Neural-network predictions for real and hypothetical materials (not calculations):

Ge(110) on Rb3AuO(110) by ML-r²SCAN+rVV10 → minimum atom–atom distance between film and substrate 3.29 Å
InP(110) on Ge(110), fit 2 by ML-r²SCAN+rVV10 → minimum atom–atom distance between film and substrate 2.37 Å